Q: What does ML-r2SCAN+U+rVV10 shifted to the HSE06 gap give for monoclinic rubidium potassium vanadium iodide (Rb2KVI6) in C2/m?
A: The onset of direct absorption at 10 per μm is 2.6 eV.